Predictions of a model fitted to DFT for real and hypothetical materials (not first-principles results):

[ML-r2SCAN+rVV10] Pd2Ta5Mo2N6 in R3m: imaginary part of the interband dielectric function at 5 eV = 9.8